Values estimated by a neural network for real and hypothetical materials

Q: What does ML-r²SCAN+rVV10 give for R3c BiFeO3(11-20) on Cc Cu2GeS3(010) (remark: this method failed a lab check)?
A: The work of separation is 1.33 J/m².

Task: estimate the ML-DFT (r2SCAN) result for intermetallic Ti6GaAl5(132) surface (#65).
Answer: work function 4.32 eV

Q: What does ML-DFT (r2SCAN) give for Zn12Ge5Te4Rh2 (#186)?
A: The bulk modulus is 74 GPa.

Q: What does ML-DFT (r2SCAN) give for Ag2Cs3P3S5O11 (#7)?
A: The electronic permittivity by r2SCAN is 2.85.

Task: estimate the ML-r²SCAN+rVV10 result for LaPSe2S2(011) surface (#2) (from the bulk band edges).
Answer: ionization energy 6.21 eV

Q: What does ML-DFT (r2SCAN) give for Sc6Pt5 (Immm)?
A: The bulk modulus is 125 GPa.

Task: estimate the ML-r²SCAN+rVV10 result for BiSbTeO2 (#33).
Answer: shear modulus 18.8 GPa

Q: What does ML-r²SCAN+rVV10 give for Ba2Sn4HgTe6Se (I41/a)?
A: The mean lattice thermal conductivity with one isotope of each element at 300 K by the Boltzmann equation in r2SCAN is 0.324 W/(m K).

Q: What does ML-r²SCAN+rVV10 with HSE06 band edges give for R-3m KPrO2(0001) on a P4_2/mnm SnO2(100) substrate (remark: 4f levels left out)?
A: The valence offset (film less substrate) is 2.85 eV.

Task: estimate the ML-r²SCAN+rVV10 result for a-Ge0.37Zn0.28Al0.26Sn0.09O1.59 (remark: a learned potential made the glass).
Answer: Young's modulus 97 GPa

Task: estimate the ML-r²SCAN+rVV10 with HSE06 band edges result for the P6_3/mmc Sr(10-11)/P4_2/mnm SnO2(100) interface, coincidence cell 3 (remark: this method failed a lab check).
Answer: electron barrier -0.80 eV

Task: estimate the ML-DFT (r2SCAN) result for a-K0.8Si0.2O0.8 (remark: a learned potential made the glass).
Answer: static dielectric constant 8.6

Task: estimate the ML-r²SCAN+rVV10 result for the (101) surface of Mg3SeS2 (Cc).
Answer: ionization energy 6.53 eV

Task: estimate the ML-r²SCAN+U result for Ni-diopside (NiCaSi2O6).
Answer: mean linear thermal expansion at 300 K 8.1 ppm/K

Q: What does ML-hybrid DFT (HSE06) give for Rb on Ba's site in BaCoO3 (C2/m) (remark: further charges may be stable)?
A: The transition level above valence band (0/-1) is 0.50 eV.

Task: estimate the ML-vdW-DF3-opt2 result for K4RhIr3S8 (R-3m).
Answer: energy of formation -0.77 eV/atom

Q: What does ML-HSE06 + SOC give for an InAlN (In fraction 0.25)/InGaN (In fraction 0.375) heterostructure on a (0001) GaN substrate (remark: this method failed a lab check)?
A: The hole barrier from the first layer into the second is -0.54 eV.

Q: What does ML-r²SCAN+rVV10 with HSE06 band edges give for the Fm-3m Au(111)/I222 Ag2BaSnS4(010) interface (remark: this method failed a lab check)?
A: The electron barrier is 1.00 eV.

Task: estimate the ML-r²SCAN with hybrid band edges result for a Ta0.7La0.3O1.6N0.4/GaN gate stack (remark: a learned potential made the glass; this method failed a lab check).
Answer: electron barrier 1.07 eV

Task: estimate the ML-HSE06 + SOC result for an In0.9375Al0.0625As0.6875P0.3125/InAlP (In fraction 0.8125) heterostructure on a (110) In0.0125Al0.9875As substrate (remark: this method failed a lab check).
Answer: hole barrier from the first layer into the second 0.60 eV

Q: What does ML-hybrid DFT (HSE06) give for amorphous silicon scandium lanthanum oxynitride (Sc/(Si+Sc+La) = 0.35, La/(Si+Sc+La) = 0.11, N/(N+O) = 0.27) (remark: a learned potential made the glass)?
A: The estimated gap with tail states is 4.36 eV.

Task: estimate the ML-r²SCAN+rVV10 with HSE06 band edges result for the I4/mcm Ta2Si(101)/Fm-3m BaO(100) interface, coincidence cell 2 (remark: this method failed a lab check).
Answer: electron barrier 0.06 eV

Q: What does ML-DFT (r2SCAN) give for crystalline AlTc on a ZrO2 substrate, with 4.5 O/nm² at the interface (remark: a learned potential made the glass; this method failed a lab check)?
A: The effective work function is 4.21 eV.

Q: What does ML-r²SCAN+rVV10 give for a-Sc0.54Zr0.46O1.73 (remark: a learned potential made the glass)?
A: The density is 4.71 g/cm³.

Task: estimate the ML-r²SCAN+U result for Ca4Mg2Mn3O9 (calcium magnesium manganese oxide) (#5).
Answer: shear modulus 79 GPa

Task: estimate the ML-DFT (r2SCAN) result for the (110) facet of K2Zn2ZrS5 (potassium zinc zirconium sulfide) (#36).
Answer: ionization energy 4.94 eV

Q: What does ML-hybrid DFT (HSE06) give for Ni on Mg's site in Mg3N2 (Ia-3) (remark: further charges may be stable)?
A: The transition level above valence band (+1/0) is 0.82 eV.

Q: What does ML-DFT (r2SCAN) give for dilute-limit Cu incorporation in elemental rhodium?
A: The heat of solution from its element is 0.30 eV.

Q: What does ML-r²SCAN+U give for RaFe(SeO4)2 (P-1) (at 300 K)?
A: The isotopically pure lattice thermal conductivity is 1.59 W/(m K).

Q: What does ML-r²SCAN+rVV10 give for Pd(001) on top of NbC(110) (remark: this method failed a lab check)?
A: The work of separation is 4.31 J/m².

Task: estimate the ML-DD-RSH-CAM with spin-orbit coupling result for CuInMo2O8 (copper indium molybdenum oxide) (#2).
Answer: estimated band gap 2.75 eV

Task: estimate the ML-r²SCAN with HSE06 band edges result for the P vacancy in indium monophosphide (#216) (remark: further charges may be stable).
Answer: transition level above valence band (+1/0) 1.06 eV